Surrogate-model predictions

According to ML-estimated r2SCAN+rVV10, tetragonal HfH$_{2}$(101) deposited on tetragonal NbP(001) has an interface separation energy of 3.15 J/m2.
At the ML-estimated r2SCAN+rVV10 level, I-42d MgSiAs2(001) on I-42m Cu2CdSiTe4(001) shows an interface separation energy of 0.75 J/m2.
According to ML-estimated r2SCAN+rVV10, rhombohedral RbHoO$_{2}$(10-14) deposited on trigonal MgCl$_{2}$(0001) has an interface separation energy of 0.28 J/m2.
At the ML-estimated r2SCAN+rVV10 level, fcc Al(111) deposited on cubic YH$_{2}$(111) shows an interface separation energy of 1.46 J/m2.